Estimates from a network trained on simulations for possibly hypothetical materials (not calculations)

According to ML-hybrid DFT (HSE06), non-crystalline S53Si24Ge18As5 (remark: a learned potential made the glass) has a predicted bandgap energy with band tails omitted of 2.78 eV. At the ML-hybrid DFT (HSE06) level, amorphous Si48Al42Y10 oxide (remark: a learned potential made the glass) shows a predicted E_g including tail states of 5.71 eV. At the ML-DFT (r2SCAN) level, non-crystalline Si0.72Ta0.14Y0.14O1.22N0.52 (remark: a learned potential made the glass) shows a predicted E_g including tail states of 2.82 eV. At the ML-hybrid DFT (HSE06) level, non-crystalline Si0.81Y0.19O1.34N0.38 (remark: a learned potential made the glass) shows a predicted E_g including tail states of 4.76 eV.